At the ML-r²SCAN+U level, a neutral Vac_{O} center in CaFe9As3W3O31 (P-1, no. 2) (O-rich) shows a ΔE_f of 2.1 eV.
At the ML-r²SCAN+rVV10 level, a neutral Vac_{S} center in Mg5Se4S (I-4, no. 82) (S-rich) shows a ΔE_f of 4.9 eV.
According to ML-r2SCAN meta-GGA, a neutral Vac_{S} center in CsPt2S3 (R-3m, no. 166) (S-rich) has a ΔE_f of 2.7 eV.
At the ML-r2SCAN meta-GGA level, a neutral Vac_{Co} center in cobalt monocarbide (CoC) (P63/mmc, no. 194) (Co-rich) shows a ΔE_f of 1.5 eV.
At the ML-r2SCAN meta-GGA level, a neutral Vac_{O} center in RhMg3O6 (R-3, no. 148) (O-rich) shows a ΔE_f of 1.5 eV.
At the ML-r2SCAN meta-GGA level, a neutral Vac_{In} center in InAlP2 (P-4m2, no. 115) (In-rich) shows a ΔE_f of 4.7 eV.
At the ML-r²SCAN+rVV10 level, a neutral Vac_{Sn} center in stannic selenide (SnSe2) (I4/m, no. 87) (Sn-rich) shows a ΔE_f of 2.6 eV.
At the ML-r2SCAN meta-GGA level, a neutral Vac_{Ta} center in Zr2Ta7B5C5 (P-3, no. 147) (Ta-rich) shows a ΔE_f of 4.4 eV.
At the ML-r2SCAN meta-GGA level, a neutral Vac_{Al} center in Ca4Ga7AlO16 (Pm, no. 6) (Al-rich) shows a ΔE_f of 11.7 eV.
At the ML-r2SCAN meta-GGA level, a neutral Vac_{Ge} center in Ge3Se4 (P63/m, no. 176) (Ge-rich) shows a ΔE_f of 1.0 eV.
At the ML-r2SCAN meta-GGA level, a neutral Vac_{B} center in La3Y4ThNi2B6 (P-3m1, no. 164) (B-rich) shows a ΔE_f of 1.9 eV.
At the ML-r2SCAN meta-GGA level, a neutral Vac_{As} center in InAl3As4 (I-42m, no. 121) (As-rich) shows a ΔE_f of 4.0 eV.
At the ML-r2SCAN meta-GGA level, a neutral V vacancy in GdVB4 (P6/mmm) (V-rich) shows a ΔE_f of 3.9 eV.
According to ML-r2SCAN meta-GGA, a neutral Vac_{In} center in CaS4In8 (I4/mmm, no. 139) (In-rich) has a ΔE_f of -0.2 eV.
According to ML-r2SCAN meta-GGA, a neutral Vac_{Ni} center in In3Co17Ni12Sn5 (Pm, no. 6) (Ni-rich) has a ΔE_f of 0.3 eV.
According to ML-r2SCAN meta-GGA, a neutral Vac_{S} center in BiPS3 (Pna21, no. 33) (S-rich) has a ΔE_f of 1.2 eV.
At the ML-r2SCAN meta-GGA level, a neutral Vac_{Nb} center in NbSbGe (Pnma, no. 62) (Nb-rich) shows a ΔE_f of 2.4 eV.
At the ML-r2SCAN meta-GGA level, a neutral Vac_{O} center in ZnGa5O8 (Cm, no. 8) (O-rich) shows a ΔE_f of 3.6 eV.
At the ML-r2SCAN meta-GGA level, a neutral Vac_{Ga} center in MgIrGa (P-62m, no. 189) (Ga-rich) shows a ΔE_f of 1.9 eV.
At the ML-r2SCAN meta-GGA level, a neutral Bi vacancy in RuBi2 (Pnnm) (Bi-rich) shows a ΔE_f of 2.9 eV.
At the ML-r2SCAN meta-GGA level, a neutral Vac_{B} center in UNi2B6 (Immm, no. 71) (B-rich) shows a ΔE_f of 1.2 eV.
According to ML-r2SCAN meta-GGA, a neutral Vac_{Cu} center in Hf3Pa3Cu3Ni2P3 (Cmcm, no. 63) (Cu-rich) has a ΔE_f of 1.2 eV.
At the ML-r2SCAN meta-GGA level, a neutral Vac_{O} center in C24H30Cl4N4O2 (P-1, no. 2) (O-rich) shows a ΔE_f of 2.8 eV.
At the ML-r2SCAN meta-GGA level, a neutral Vac_{O} center in lanthanum orthoantimonate (LaSbO4) (C2/c, no. 15) (O-rich) shows a ΔE_f of 3.0 eV.
According to ML-DFT-LDA, a neutral Vac_{Rh} center in rhodium monoboride (RhB) (Pm-3m, no. 221) (Rh-rich) has a ΔE_f of 1.9 eV.
According to ML-r2SCAN meta-GGA, a neutral Vac_{Zr} center in HfZrTa4SiC (Amm2, no. 38) (Zr-rich) has a ΔE_f of 4.2 eV.
At the ML-r2SCAN meta-GGA level, a neutral Pt vacancy in ZrPt3 (P63/mmc) (Pt-rich) shows a ΔE_f of 1.8 eV.
According to ML-r2SCAN meta-GGA, a neutral Ta vacancy in Ta8VGa2 (C2/m) (Ta-rich) has a ΔE_f of 2.2 eV.
According to ML-r²SCAN+rVV10, a neutral Vac_{Al} center in RbZnAlAs2 (Cmme, no. 67) (Al-rich) has a ΔE_f of 3.3 eV.
According to ML-r2SCAN meta-GGA, a neutral As vacancy in Hf5As4 (P-3m1) (As-rich) has a ΔE_f of 3.6 eV.
According to ML-r2SCAN meta-GGA, a neutral Vac_{Cu} center in IrCuZn (C2/m, no. 12) (Cu-rich) has a ΔE_f of 0.8 eV.
At the ML-r2SCAN meta-GGA level, a neutral In vacancy in InP (P42/mnm) (In-rich) shows a ΔE_f of 4.2 eV.